Values estimated by a neural network for possibly hypothetical materials (not first-principles results)

When MgScReN4 (Cmcm) is calculated with ML-DFT-r2SCAN, the hole effective mass m$_p$* is 1.1 m_0.
We ran ML-r2SCAN+rVV10, without spin-orbit coupling, averaged at 300 K, over all directions on Cu$_3$VTeS$_3$ (R3m) and found that its average hole effective mass is 0.6 m_0.
When LiCl2 (Pnna) is calculated with ML-r2SCAN+rVV10, the hole effective mass m$_p$* is 2.1 m_0.
We ran ML-r2SCAN+rVV10 on SrAl$_2$O$_4$ (strontium aluminate) (P2$_1$/m) and found that its hole effective mass m$_p$* is 1.7 m_0.
We ran ML-r2SCAN+U on SnMn3Cr4O12 (C2/c) and found that its hole effective mass m$_p$* is 5 m_0.
We ran ML-r2SCAN+U on calcium zinc oxide (Ca$_5$ZnO$_6$) (C2/m) and found that its hole effective mass m$_p$* is 4 m_0.
When C$_{16}$H$_{12}$F$_3$NO$_3$ (P-1) is calculated with ML-r2SCAN+rVV10, the hole effective mass m$_p$* is 12 m_0.
We ran ML-DFT-HSE06 on AuSb$_2$O$_6$ (P2$_1$/c) and found that its hole effective mass m$_p$* is 4 m_0.
When HgZn2Se3 (Cc) is calculated with ML-r2SCAN+rVV10, the hole effective mass m$_p$* is 0.6 m_0.
When MgInYTe$_2$Se$_2$ (C2) is calculated with ML-r2SCAN+rVV10, the hole effective mass m$_p$* is 0.6 m_0.
We ran ML-DFT-r2SCAN on barium sulfide (Ba$_2$S$_3$) (P2$_1$/c) and found that its hole effective mass m$_p$* is 2.3 m_0.
We ran ML-r2SCAN+rVV10 on C$_5$H$_3$Cl$_2$HgI$_2$B (C2/c) and found that its hole effective mass m$_p$* is 2.7 m_0.
When NH$_4$Y(Hf$_2$O$_4$)(SO$_4$)·H$_2$O (P2$_1$/c) is calculated with ML-r2SCAN+rVV10, the hole effective mass m$_p$* is 9 m_0.
We ran ML-r2SCAN+rVV10 on BeSb2O4 (C2/m) and found that its hole effective mass m$_p$* is 1.4 m_0.
We ran ML-r2SCAN+U+rVV10 on cesium indium uranium bromide (CsInUBr$_6$) (P-31c) and found that its hole effective mass m$_p$* is 5 m_0.
We ran ML-DFT-r2SCAN on Sr$_{12}$Sb$_3$AsP$_2$O$_3$ (P-4) and found that its hole effective mass m$_p$* is 0.6 m_0.
We ran ML-r2SCAN+U on lanthanum yttrium chromium oxide (LaYCr$_2$O$_8$) (I-4m2) and found that its hole effective mass m$_p$* is 5 m_0.
We ran ML-DFT-r2SCAN on gadolinium americium vanadium sulfide (GdAmV$_2$S$_8$) (I-4m2) and found that its hole effective mass m$_p$* is 2.9 m_0.
When HfRhSb (I41/amd) is calculated with ML-DFT-r2SCAN, the hole effective mass m$_p$* is 0.5 m_0.
When potassium scandium chromium sulfide (K$_3$ScCr$_2$S$_6$) (P-1) is calculated with ML-DFT-r2SCAN, the hole effective mass m$_p$* is 4 m_0.
We ran ML-r2SCAN+rVV10 on Cs$_{14}$LiTa$_7$S$_7$Br$_{36}$ (R3) and found that its hole effective mass m$_p$* is 10 m_0.
We ran ML-r2SCAN+U+rVV10 on thallium chloride (TlCl$_4$) (Pnnm) and found that its hole effective mass m$_p$* is 5 m_0.
When K$_3$LaSb$_2$O$_6$ (P-3m1) is calculated with ML-DFT-r2SCAN, the hole effective mass m$_p$* is 1.7 m_0.
We ran ML-DFT-r2SCAN on magnesium technetium oxide (Mg$_7$Tc$_3$O$_{15}$) (P1) and found that its hole effective mass m$_p$* is 11 m_0.
When BaGa$_2$As$_2$O$_7$ (R32) is calculated with ML-DFT-r2SCAN, the hole effective mass m$_p$* is 6 m_0.
We ran ML-DFT-r2SCAN on SrLa2Sc2O7 (I4/mmm) and found that its hole effective mass m$_p$* is 2.0 m_0.
We ran ML-r2SCAN+U on Co$_2$TaSbO$_6$ (P-3) and found that its hole effective mass m$_p$* is 4 m_0.
We ran ML-r2SCAN+rVV10 on Ag$_2$HgSiS$_4$ (I-42m) and found that its hole effective mass m$_p$* is 1.1 m_0.
We ran ML-DFT-r2SCAN on H$_{24}$C$_{30}$BrNO$_6$ (P-3) and found that its hole effective mass m$_p$* is 11 m_0.
When LiPbSb (P4/nmm) is calculated with ML-r2SCAN+rVV10, the hole effective mass m$_p$* is 0.17 m_0.
When sodium magnesium hydride (Na$_2$Mg$_3$H$_8$) (C2/m) is calculated with ML-DFT-r2SCAN, the hole effective mass m$_p$* is 1.8 m_0.
When zinc molybdenum oxide (Zn$_2$MoO$_4$) (P2$_1$/c) is calculated with ML-r2SCAN+rVV10, the hole effective mass m$_p$* is 1.8 m_0.